Formula, Space group, Case, Method, Remark, Result
monoclinic B1 F4 Hg3 I2 O2, P2_1/c, -, ML-r2SCAN+rVV10, without LO-TO splitting, highest zone-center phonon 1368 cm-1
cubic Pb1 S1, Fm-3m, "(210)-oriented surface, from the bulk band edges", ML-HSE06, -, ionization potential 4.45 eV
Ca4AcMg15Sb14, P1, -, ML-r2SCAN and r2SCAN+rVV10, -, electronic permittivity 10.7
orthorhombic C1 O3 Sr1, Pnma, Na_Sr defect, ML-HSE06, further charges may be stable, transition level above valence band (0/-1) 0.67 eV
Ni3MgCo4As, C2/c, -, ML-r2SCAN, -, formation energy -0.04 eV/atom
orthorhombic Rh1 Zr3, Cmcm, (041)-oriented surface, ML-r2SCAN, -, work function 3.67 eV
monoclinic C1 Co1 F1 O3, Cm, -, ML-r2SCAN+U, -, predicted band gap 1.64 eV
Pbcn W2C(010) on P-43m Cu3VS4(100), -, -, ML-r2SCAN+rVV10 with HSE06 band edges, this method failed a lab check, electron barrier 0.70 eV
orthorhombic Au1 Ga1 Y2, Amm2, (100)-oriented surface, ML-r2SCAN, -, surface energy 1.12 J/m2
tetragonal Ce2 In8 Ir1, P4/mmm, (102)-oriented surface, ML-LDA, -, work function 4.02 eV
cubic Pt, Fm-3m, isolated Rh solute atom, ML-r2SCAN, -, heat of solution from its element -0.20 eV
orthorhombic Ag2 Pt1, Cmcm, -, ML-HSE06, -, predicted band gap 0.00 eV
tetragonal Ag4 Ga1 Zn3, P4/mmm, -, ML-r2SCAN, -, formation energy 0.00 eV/atom
cubic Cu (111)/cubic CaF2 (111) Schottky contact, -, -, ML-r2SCAN+rVV10 with HSE06 band edges, this method failed a lab check, electron barrier 3.76 eV
"RhSb on Si(001), with segregated Ag", -, -, ML-r2SCAN with HSE06 band edges, this method failed a lab check, electron barrier 0.62 eV
triclinic Ga6 Se1 Te5, P-1, "V_Se (q = 0) defect, Se-rich chemical potentials", ML-r2SCAN+rVV10, -, formation energy 2.88 eV
Fm-3m Pt(100) on P63mc ZnO(0001)A, -, -, ML-r2SCAN+rVV10, this method failed a lab check, work of separation 2.37 J/m²
Sr2CO4, Pnma, -, ML-r2SCAN, -, electronic permittivity by r2SCAN 2.92
glassy Si-Y-In-O (cation ratio Si:Y:In = 62:21:17), -, -, ML-r2SCAN, a learned potential made the glass, static dielectric constant 8.3
orthorhombic Ba1 N8 O1 Si6, Imm2, "La_Ba defect, in the growth regime where the defect forms most readily", ML-r2SCAN with HSE06 band edges, further charges may be stable, formation energy with Fermi level in mid gap 0.66 eV
crystalline Ta3MoN4 gate on Al2O3, -, -, ML-r2SCAN, a learned potential made the glass; this method failed a lab check, effective work function 5.09 eV
orthorhombic Ac3 O7 Sb1, Cmcm, -, ML-r2SCAN+rVV10, -, predicted band gap 3.30 eV
trigonal Al1 Se3 Si1, P-31m, "vacancy-mediated Se self-diffusion, ion charge: -2, path: the easiest", ML-r2SCAN+rVV10 on a learned potential's paths, -, migration barrier 1.50 eV
monoclinic Hf3 O8 Te1, P2_1/c, -, ML-r2SCAN, -, electronic permittivity by r2SCAN 4.66